Rough figures, taken from calculations and perturbed at random

The Nb_Ti-V_Ti pair in rutile TiO2 (space group P42/mnm) was studied in approximate HSE06 (remark: sensitive to the host's soft mode; the host may rearrange around Nb_Ti–v_Ti(0); the host may rearrange around v_Ti(0)), where its binding energy with pair and constituents neutral equals 1.81 eV.

Within approximate r2SCAN, vacancy-mediated Nb diffusion in Cu (space group Fm-3m) (fcc, on Cu's site, paired with a vacancy of Cu) is found to have a migration enthalpy (in all three dimensions) of 0.26 eV.